Surrogate-model predictions

Calculations on carbon replacing an aluminum atom paired with silicon in place of one aluminum atom in wurtzite AlN with estimated HSE06 (remark: shallow levels aren't counted) yield a (+1/0) level measured from the valence band maximum of 3.56 eV.
With ML-HSE06, we obtain for Be on Sn's site next to interstitial Fe in rutile SnO2 (remark: shallow levels aren't counted) a position of the +1/0 level above the VBM of 1.63 eV.
With ML-predicted HSE06, we obtain for a complex of an extra Li atom between lattice sites and the O vacancy at nearest-neighbour separation in bixbyite Sc2O3 (remark: shallow levels aren't counted) a E(0/-1) − E_VBM of 5.57 eV.
With ML-predicted HSE06, we obtain for the As_Hf-Sr_Hf pair in monoclinic HfO2 [P21/c] (remark: shallow levels aren't counted) a transition level above valence band (-3/-5) of 5.3 eV.